Rough figures, taken from calculations and perturbed at random

Calculations on P on Si's site next to a vacancy of Si in 3C-SiC (F-43m) with approximate HSE06 (remark: P_Si–v_Si can rearrange into a lower defect; v_Si can rearrange into a lower defect) yield a binding energy (positive if they attract) (between neutral defects) of 1.18 eV.